Estimates, from a fitted model

compound | ML-estimated Poisson's ratio
V2.71Mo0.29Si = 0.30
HfN0.94C0.06 = 0.25
Ti0.9Cr1.98Mo0.06Pt0.06 = 0.33
Hf0.94Ti0.06C0.964 = 0.17
Ni4Sb10.9Sn1.1 = 0.29
NdMg6Si3BO15 = 0.27
Ba0.42Ni4Sb1.2Sn10.8 = 0.29
Ti3Si0.7Ge0.3C2 = 0.20
B0.94Mn0.06 (R-3m) = 0.15
Mn6Ge = 0.22
Zn0.73Ag0.27O = 0.37
Al5Cr2As5 = 0.24
Ni5Te2 = 0.34
Zr0.94Hf0.06C0.94 = 0.19
scandium arsenate (ScAsO4) = 0.30
MoOs0.0302C0.9768 = 0.23
LiSi7H6N4 = 0.24
Tb3CaN = 0.24
zirconium tetrabromide (ZrBr4) = 0.27
Sr8In4Li3N5 = 0.23
NiSiO3 = 0.27
Na2Al2Fe2O7 = 0.31
LaAlCu4 = 0.33
LiFeF4 = 0.27
La2TbI9 = 0.29
FeCoY = 0.33
La2TaYO7 = 0.26
F2 = 0.27
Y2Nb3C2N3 = 0.23
La2.6Ho0.4NbO7 = 0.26
NaSr4Ta3O12 = 0.27
In3CoNi10Rh2 = 0.32